{"compound": "Cd2Si2BiS3", "space_group": "C2", "method": "ML-r2SCAN", "mean lattice thermal conductivity with one isotope of each element at 300 K by the Boltzmann equation in r2SCAN [W/(m K)]": 2.07}
{"compound": "Ca5GeP2", "space_group": "R3m", "system": "at 300 K", "method": "ML-r²SCAN+rVV10", "isotopically pure lattice thermal conductivity [W/(m K)]": 1.70}
{"compound": "K2 O4 Re1", "space_group": "P-1", "system": "absolute temperature 300 K", "method": "ML-r2SCAN", "isotopically pure lattice thermal conductivity [W/(m K)]": 0.83}
{"compound": "Zn2SnS2", "space_group": "Imm2", "system": "temperature: 300", "method": "ML-r2SCAN", "mean lattice thermal conductivity with one isotope of each element at 300 K by the Boltzmann equation in r2SCAN [W/(m K)]": 7.2}
{"compound": "O3 V1 Zr1", "space_group": "R-3", "system": "absolute temperature 300 K", "method": "ML-r²SCAN+U", "isotopically pure lattice thermal conductivity [W/(m K)]": 12.2}
{"compound": "LaPS", "space_group": "Pnma", "system": "at 300 K", "method": "ML-r2SCAN", "isotopically pure lattice thermal conductivity [W/(m K)]": 5.1}
{"compound": "ordered Na1.5Li1.5NbSe4", "space_group": "Cmmm", "method": "ML-r²SCAN+rVV10", "mean lattice thermal conductivity with one isotope of each element at 300 K by the Boltzmann equation in r2SCAN [W/(m K)]": 0.70}
{"compound": "Hg1 In1 S3 Se2", "space_group": "P-1", "system": "absolute temperature 300 K", "method": "ML-r²SCAN+rVV10", "isotopically pure lattice thermal conductivity [W/(m K)]": 0.84}
{"compound": "Bi1 Li7 Se2", "space_group": "C2", "method": "ML-r2SCAN", "mean lattice thermal conductivity with one isotope of each element at 300 K by the Boltzmann equation in r2SCAN [W/(m K)]": 1.69}
{"compound": "Al1 Cd1 Sb1 Te1", "space_group": "Pca2_1", "system": "temperature: 300", "method": "ML-r2SCAN", "mean lattice thermal conductivity with one isotope of each element at 300 K by the Boltzmann equation in r2SCAN [W/(m K)]": 4.9}
{"compound": "Ca1 Cl8 Li2 Mn1", "space_group": "P-1", "system": "absolute temperature 300 K", "method": "ML-r²SCAN+U", "isotopically pure lattice thermal conductivity [W/(m K)]": 1.21}
{"compound": "CdAl2O4 (cadmium aluminum oxide)", "space_group": "Fd-3m", "system": "temperature: 300", "method": "ML-r2SCAN", "mean lattice thermal conductivity with one isotope of each element at 300 K by the Boltzmann equation in r2SCAN [W/(m K)]": 13.2}
{"compound": "Cd2 Te3 Zn1", "space_group": "Cc", "system": "absolute temperature 300 K", "method": "ML-r²SCAN+rVV10", "isotopically pure lattice thermal conductivity [W/(m K)]": 4.1}
{"compound": "Hf1 Mg1 N3 Sc1", "space_group": "P3_112", "system": "absolute temperature 300 K", "method": "ML-r2SCAN", "isotopically pure lattice thermal conductivity [W/(m K)]": 14.0}
{"compound": "Na8 O12 S3 Se1", "space_group": "P-1", "system": "absolute temperature 300 K", "method": "ML-r²SCAN+rVV10", "isotopically pure lattice thermal conductivity [W/(m K)]": 1.00}
{"compound": "MgZnBe2Se4", "space_group": "Pmn21", "system": "at 300 K", "method": "ML-r2SCAN", "isotopically pure lattice thermal conductivity [W/(m K)]": 15.0}
{"compound": "Ag1 Li2 S6 Tl9", "space_group": "C2/m", "system": "absolute temperature 300 K", "method": "ML-r²SCAN+rVV10", "isotopically pure lattice thermal conductivity [W/(m K)]": 0.39}
{"compound": "Ra4RhSbO8", "space_group": "Cmmm", "system": "at 300 K", "method": "ML-r2SCAN", "isotopically pure lattice thermal conductivity [W/(m K)]": 3.4}
{"compound": "In6 La1 Na9 O18 Rh2", "space_group": "P-1", "system": "temperature: 300", "method": "ML-r2SCAN", "mean lattice thermal conductivity with one isotope of each element at 300 K by the Boltzmann equation in r2SCAN [W/(m K)]": 4.2}
{"compound": "As2 Cu1 Ga3 Te2", "space_group": "P-4m2", "system": "temperature: 300", "method": "ML-r2SCAN", "mean lattice thermal conductivity with one isotope of each element at 300 K by the Boltzmann equation in r2SCAN [W/(m K)]": 13.9}
{"compound": "As1 Nb1 O12 Pt1 Sb1 Sc2", "space_group": "P-1", "system": "temperature: 300", "method": "ML-r2SCAN", "mean lattice thermal conductivity with one isotope of each element at 300 K by the Boltzmann equation in r2SCAN [W/(m K)]": 7.5}
{"compound": "ordered ZnSe0.5S0.5", "space_group": "R3m", "method": "ML-r²SCAN+rVV10", "mean lattice thermal conductivity with one isotope of each element at 300 K by the Boltzmann equation in r2SCAN [W/(m K)]": 18.6}
{"compound": "B3 In2 N1 O6", "space_group": "C222", "system": "temperature: 300", "method": "ML-r2SCAN", "mean lattice thermal conductivity with one isotope of each element at 300 K by the Boltzmann equation in r2SCAN [W/(m K)]": 8.4}
{"compound": "K5MgAgBi4", "space_group": "P43212", "system": "at 300 K", "method": "ML-r2SCAN", "isotopically pure lattice thermal conductivity [W/(m K)]": 0.45}